# Output of a DFT surrogate for materials that may not exist (not first-principles results)

N<sub>2</sub>Pd<sub>9</sub>Zr (P4/mmm) by ML-r²SCAN → unscreened Drude plasma energy 3.25 eV